ML-BEEF-vdW, on RPBE's structures predicts that a (105) slab of tetragonal Sc3Al2N2 [#139] has a ΔE_ads of H* (DFT, BEEF-vdW) of -0.7 eV. an ML model of the study of adsorption in HSE06+D4 (starting from r2SCAN's structures) gives a (110) slab of tetragonal TiScN2 [#123] an energy of adsorption of fluorine from D4-corrected HSE06 of -1.6 eV. ML-RPBE gives a (100) slab of tetragonal La2Pd2Pb [#127] an Ead of H using RPBE of -0.3 eV. ML-DFT-r2SCAN predicts that the (0001) surface of Bi2TeS2 [R-3m] has a DFT-r2SCAN H2O adsorption energy of -0.3 eV.